# ML estimates for known or invented materials (not first-principles results)

At the ML-r2SCAN+rVV10 level, MgCaSrSi2O7 [P21] shows an electron effective mass m* of 0.48 m_e.
According to ML-r2SCAN+rVV10, melt-quenched amorphous Ta12.8Ti12.5Ge5.9O68.8 (remark: a learned potential made the glass) has a dens. of 5.65 g/cm³.
According to ML-r2SCAN+U, Mn6Fe4Co3Cu2O15 [P-1] has a bulk modulus K of 149 GPa.
At the ML-r2SCAN+rVV10 level, InSiSbSe6 [C2/m] shows a Drude plasma energy ħΩ_p of 1.02 eV.